Estimates from a network trained on simulations for possibly hypothetical materials

Compound; Space group; Case; Method; Result
Sm₂Ni₃Ge (011̄2); R3̄m; -; ML-RPBE; energy of carbon adsorption with the revised Perdew–Burke–Ernzerhof (RPBE) functional 1.74 eV
TiWCu (001); P4/nmm; -; an ML model of the study of adsorption in HSE06 (starting from r²SCAN's structures); HSE06 adsorption energy of N -3.36 eV
InSnTe3; P-31m; (0001) surface; ML-BEEF-vdW, on RPBE's structures; E_ads(O) from BEEF-vdW 1.74 eV
NiMoSn (001); P4/nmm; -; ML-RPBE; energy of hydrogen adsorption with the revised Perdew–Burke–Ernzerhof (RPBE) functional 0.15 eV
Ca₂CuP₂ (0001); P6̄m2; -; ML-RPBE; energy of hydrogen adsorption with the revised Perdew–Burke–Ernzerhof (RPBE) functional -0.36 eV
Pt₄CuIn₄ (101̄0); P6̄m2; -; ML-BEEF-vdW, on RPBE's structures; CO adsorption energy (BEEF-vdW) -0.86 eV
Cs2PbGe; I41/a; (110) surface; an ML model of the study of adsorption in HSE06+D4 (starting from r²SCAN's structures); energy of adsorption of oxygen from D4-corrected HSE06 0.05 eV
Sr₃₅In₂₂Si₂Pt (110); P4; -; ML-r2SCAN; r²SCAN adsorption energy of F -2.94 eV
LiCaCo₂N₂ (001); P4₂/mmc; -; an ML model of the study of adsorption in HSE06+D4 (starting from r²SCAN's structures); energy of adsorption of hydrogen from D4-corrected HSE06 -0.30 eV
NiSn2O5; P63/mmc; (10-11) surface; ML-BEEF-vdW, on RPBE's structures; E_ads(O) from BEEF-vdW 2.52 eV
Co₃W₂Si₃ (0001); P6₃/mcm; -; ML-r2SCAN; ΔE_ads(H₂O) at the r²SCAN level -0.99 eV
Mg₂FeNi₂₀B₆ (111); Fm3̄m; -; ML-RPBE; RPBE-calculated adsorption energy E_ads for OH -0.50 eV